Values estimated by a neural network for materials that may not exist.

FeGeLi2Se4 (103) [I-42m, tetragonal] / ML-DFT-r2SCAN / ionization potential (IP): 5.16 eV
perovskite BiO3Sr (101) / ML-DFT-r2SCAN / ionization potential (IP): 4.12 eV
Cu3S6Sc2Y (210) [Pnma, orthorhombic] / ML-r²SCAN+rVV10 / ionization potential (IP): 5.27 eV
Ag2Cl2GeS2Zn2 (100) [I-4m2, tetragonal] / ML-DFT-r2SCAN / ionization potential (IP): 5.55 eV
HgKSe (0001) [P6_3/mmc, hexagonal] / ML-r²SCAN+rVV10 / ionization potential (IP): 2.66 eV
AlAs3MgSi (310) [C222_1, orthorhombic] / ML-DFT-r2SCAN / ionization potential (IP): 5.40 eV
CaCd11Se16Zn4 (100) [I-42m, tetragonal] / ML-DFT-r2SCAN / ionization potential (IP): 5.94 eV
CdHg2STe2 (100) [Cmc2_1, orthorhombic] / ML-r²SCAN+rVV10 / ionization potential (IP): 5.43 eV